# Neural-network predictions for known or invented materials

ML-r2SCAN+rVV10 predicts that tetragonal BaTiO<sub>3</sub> (110) with a cubic HoHg (100) overlayer, coincidence cell 4 (remark: this method failed a lab check) has a work of separation of 2.87 J/m².

ML-r2SCAN+rVV10 predicts that hexagonal Be (0001) with a rhombohedral PtCoO<sub>2</sub> (0001) overlayer (remark: this method failed a lab check) has a work of separation of 6.55 J/m².